ML-r2SCAN with HSE06 band edges gives MoRh$_3$/AlN(0001) (remark: this method failed a lab check) an electron barrier of 3.29 eV. ML-DFT-HSE06 gives KSrTlGe [F-43m] an estimated band gap of 0.56 eV. ML-r2SCAN+rVV10 gives C$_{10}$H$_{12}$MnN$_2$O$_8$S$_2$ [P2$_1$/c] a mean electron effective mass of 6.2 electron masses. ML-DFT-r2SCAN gives the a-SiO$_2$/a-HfO$_2$ interface with La–Sm oxide interlayer (cation ratio 50:50) (remark: a learned potential made the glass; this method failed a lab check; the HfO2 is largely crystalline) a threshold shift of -0.580 V. ML-DFT-r2SCAN gives a (102)-oriented Ga$_2$Si$_2$BN$_5$ surface [I-42d] an ionization potential of 5.19 eV. ML-HSE06+SOC predicts that a GaSb/InP$_{0.75}$As$_{0.25}$ heterostructure on CdSe$_{0.75}$Te$_{0.25}$(001) (remark: this method failed a lab check) has a hole barrier from the first layer into the second of 0.71 eV. ML-r2SCAN+D3 predicts that amorphous Sb14Ge8S78 (remark: a learned potential made the glass) has an estimated gap without tail states of 1.85 eV. ML-DFT-r2SCAN predicts that a neutral In-site vacancy in Heusler ScAg$_2$In (indium-rich environment) has a formation energy of 2.08 eV. ML-r2SCAN+rVV10 predicts that GeS [R3m] has a mean linear thermal expansion at 300 K of 12.4 ppm/K. ML-r2SCAN+rVV10 with HSE06 band edges predicts that Fm-3m PaN(100) on Fm-3m ZrO2(111) (remark: this method failed a lab check) has an electron barrier of 0.59 eV. ML-r2SCAN+rVV10 predicts that the Ag(110)/1L WS$_2$ junction has a unrelaxed work of separation of 0.70 J/m². ML-r2SCAN with HSE06 band edges gives a Ge self-interstitial in Y$_2$Ge$_3$O$_9$ [P-1] (Δμ at the growth limit of lowest defect ΔH$_f$) (remark: further charges may be stable) a formation energy with Fermi level in mid gap of 2.22 eV. ML-r2SCAN with HSE06 band edges gives CaPb$_3$/GaAs(100) (remark: this method failed a lab check) an electron barrier of 0.42 eV. ML-DFT-r2SCAN predicts that amorphous SiO2/HfO2 with an oxide layer of 75% Mg and 25% Eu (remark: a learned potential made the glass; this method failed a lab check; the HfO2 is largely crystalline) has a threshold shift of -0.367 V. ML-r2SCAN and r2SCAN+rVV10 predicts that ZnGeTe$_3$ [R-3] has an electronic permittivity of 14.3. ML-r2SCAN with HSE06 band edges predicts that F on O's site in Zn2SnO4 [P4122] (remark: further charges may be stable) has a transition level above valence band (+1/0) of 3.25 eV. ML-DFT-r2SCAN predicts that Sr$_2$Mg$_3$In [R-3m] has an estimated band gap of 0.00 eV. ML-r2SCAN+U predicts that Cu$_2$Pa$_4$O$_{11}$ [C2/c] has a bulk modulus of 134 GPa. ML-r2SCAN+rVV10 gives glassy B$_{0.59}$P$_{0.35}$Li$_{0.06}$O$_x$ (remark: a learned potential made the glass) a density of 2.26 g/cm³. ML-r2SCAN with HSE06 band edges gives an In-site vacancy in indium(III) sulfide (In$_2$S$_3$) [I4$_1$/amd] (Δμ at the growth limit of lowest defect ΔH$_f$) (remark: further charges may be stable) a formation energy with Fermi level in mid gap of 1.75 eV. ML-DFT-r2SCAN predicts that the a-SiO$_2$/a-HfO$_2$ interface with Ta–Sm oxide interlayer (cation ratio 75:25) (remark: a learned potential made the glass; this method failed a lab check; the HfO2 is largely crystalline) has a threshold shift of -0.194 V. ML-DFT-r2SCAN gives Y$_3$Rh$_7$As$_4$ [C2/m] a plasma frequency of 2.52 eV. ML-r2SCAN+rVV10 predicts that CsNdV$_9$Te$_{10}$ [R3m] (temperature: 300) has a mean lattice thermal conductivity with one isotope of each element at 300 K by the Boltzmann equation in r2SCAN of 1.49 W/(m K). ML-r2SCAN+rVV10 gives glassy Ge–Te–Se (27 at.% Ge, 10 at.% Te and 63 at.% Se) (remark: a learned potential made the glass) a Young's modulus of 14.5 GPa.